At the ML-r2SCAN meta-GGA level, MgIn3Bi2O5F7 (space group #119) shows an estimated E_gap of 2.7 eV.

At the ML-r2SCAN meta-GGA level, DyRbSe2 (space group #19) (at 300 K) shows a phonon thermal conductivity of the isotopically pure crystal of 1.6 W/m·K.

At the ML-r2SCAN meta-GGA level, a CaBi2O6(10-11) slab (space group #162) (from the bulk band edges) shows a valence band maximum below the vacuum level of 7.8 eV.

At the ML-r²SCAN+rVV10 level, TiAl(101) on LaGaO3(100) (orthorhombic perovskite structure) (remark: this method failed a lab check) shows a work of interfacial separation per unit area of 2.3 J/m2.

At the ML-r²SCAN+rVV10 with HSE06 band edges level, orthorhombic BaTiO3 (100) covered by Bi2Te2Se (0001) shows a valence band lineup (Bi2Te2Se measured from BaTiO3) of 1.8 eV.

According to ML-r2SCAN meta-GGA, a crystalline Sc3Zr electrode on HfO2 (remark: a learned potential made the glass; this method failed a lab check) has an eWF of 3.4 eV.

According to ML-r²SCAN+rVV10, Sc2Si2O7 (110) (thortveitite structure) covered by Ti (0001) (remark: this method failed a lab check) has a work of interfacial separation per unit area of 2.1 J/m2.

According to ML-r2SCAN meta-GGA, iron dissolved at low concentration in hcp Lu has an E_sol relative to the pure solute element of 1.1 eV.

According to ML-r²SCAN+rVV10, a film of Pr (0001) on YZn (110) (remark: this method failed a lab check) has an interface separation energy of 2.1 J/m2.

At the ML-HSE06 hybrid DFT level, a MgCd2As2(0001) slab (space group #164) (from the bulk band edges) shows a valence band maximum below the vacuum level of 4.2 eV.

According to ML-r²SCAN+rVV10, KDy2Cl7 (space group P21/c) has an effective hole mass of 8 m_0.

At the ML-r²SCAN+rVV10 level, MgTiO3 (0001) (ilmenite structure) covered by Li (110) (remark: this method failed a lab check) shows a work of interfacial separation per unit area of 1.7 J/m2.

According to an ML model of a dielectric-dependent hybrid with spin–orbit coupling, the Ba0.5Ca0.5Zr0.75Ge0.25O3–LaScO3 heterointerface (substrate: KTaO3(001)) (remark: this method failed a lab check) has a valence band lineup (Ba0.5Ca0.5Zr0.75Ge0.25O3 measured from LaScO3) of -0.5 eV.

At the ML-r2SCAN meta-GGA level, SrCu2PdF8 (space group #12) (remark: without LO-TO splitting) shows a highest Γ-point phonon frequency of 529 1/cm.

According to ML-r2SCAN meta-GGA, CaNb4ZnO12 (space group #14) has an electronic dielectric constant of 5.2.

According to ML-HSE06 on a learned potential's paths, V_Se migration in HgAl2Se4 (space group #82) (ion charge: -2, path: the easiest) has an activation energy for migration of 1.2 eV.

At the ML-HSE06 hybrid DFT level, KIr4GaSn2Ge (space group #129) shows an estimated E_gap of 0.0 eV.

At the ML-r²SCAN+rVV10 level, Ag3InBi2 (space group Cmcm) shows a B0 of 69 GPa.

According to ML-r²SCAN+rVV10 with HSE06 band edges, hexagonal CdSe (11-20) covered by MgAl2O4 (110) has a valence band lineup (MgAl2O4 measured from CdSe) of -2.2 eV.

According to ML-r2SCAN meta-GGA, TiWP2 (space group Imm2) has an ωp of 1.5 eV.

According to ML-r2SCAN meta-GGA, a BaSc2OsGe(100) slab (space group #129) has a DFT-r2SCAN adsorption energy of atomic hydrogen of -1.1 eV.

At the ML-r2SCAN meta-GGA level, La2YTaO7 (space group Imma) (remark: without LO-TO splitting) shows a highest Γ-point phonon frequency of 803 1/cm.

According to ML-r²SCAN+rVV10 with HSE06 band edges, P4/nmm CaHCl(001) on Fm-3m NaF(100) has a valence band lineup (CaHCl measured from NaF) of 1.5 eV.

At the ML-HSE06 with spin–orbit coupling level, the Ga0.125Al0.875Sb–AlSb heterointerface (substrate: InP(001)) (remark: this method failed a lab check) shows a conduction band lineup (AlSb measured from Al0.875Ga0.125Sb) of 0.0 eV.

At the ML-r2SCAN meta-GGA level, an Ag2Ni3Ta(0001) slab (space group #194) shows a surface energy per unit area of 1.2 J/m2.

According to ML-r2SCAN meta-GGA, amorphous S93Y7 oxide (remark: a learned potential made the glass) has an estimated bandgap energy with band tails included of 4.1 eV.

According to ML-r²SCAN+rVV10, a-La0.53Al0.47 (density 2.189 g/cm³) (remark: a learned potential made the glass) has a Young modulus of 50 GPa.

According to ML-r²SCAN with HSE06 band edges, P-site C (C_P) in MnP4 (space group #2) (remark: further charges may be stable) has a (-/0) CTL above the VBM of 0.5 eV.

According to ML-HSE06 on a learned potential's paths, V_O migration in LuScIr2O6 (space group #221) (ion charge: -2, path: the easiest) has an activation energy for migration of 1.2 eV.

According to ML-r2SCAN meta-GGA, Ga6(BO3)5H3 (space group #2) has a modulus of rigidity of 55 GPa.

According to ML-r²SCAN+rVV10 with HSE06 band edges, HfC (100) deposited on Sr2ZnN2 (110) (remark: this method failed a lab check) has a φBn of 0.3 eV.

According to ML-r²SCAN+rVV10, P-3m1 SrMg2As2(10-11) on R-3m LiRhO2(0001) (remark: this method failed a lab check) has an interface separation energy of 1.2 J/m2.